Learned estimates of DFT results for possibly hypothetical materials

crystal, theory, electron barrier [eV]
Zn(0001) on LaAlO3(10−10) (rhombohedral perovskite structure), ML-r2SCAN+rVV10 with HSE06 band edges, 1.53
Cr(110)/NaTaO3(010) stack, ML-r2SCAN+rVV10 with HSE06 band edges, 0.13
Ce(001)/LaAlO3(10−10) stack, ML-r2SCAN+rVV10 with HSE06 band edges, 1.03
CuZn(110)/ZnO(11−20) stack, ML-r2SCAN+rVV10 with HSE06 band edges, 0.25